Formula & Symmetry & Method & Remark & Result \\
\hline
glassy TiO$_{2}$-Nb$_{2}$O$_{5}$-BaO (molar ratio 66.3:12.4:21.3) & - & ML-r²SCAN with HSE06's shift & a learned potential made the glass; this method failed a lab check & predicted E$_{g}$ (Tauc) 4.23 eV \\
tetragonal Eu$_{2}$Y$_{6}$Te$_{8}$PtS$_{2}$ & P4/nmm, tetragonal & ML-r²SCAN+rVV10 & - & enthalpy of formation -1.79 eV per atom \\
orthorhombic Na$_{2}$TbCeS$_{4}$ & Pmc2$_{1}$, orthorhombic & ML-r²SCAN, without spin-orbit coupling, averaged at 300 K, over all directions & - & average effective mass of holes 37 m_0 \\
fcc Au(100) on cubic Rb$_{2}$Te(110), lattice match 3 & - & ML-r²SCAN+rVV10 with HSE06 band edges & this method failed a lab check & Schottky barrier height for electrons 0.91 eV \\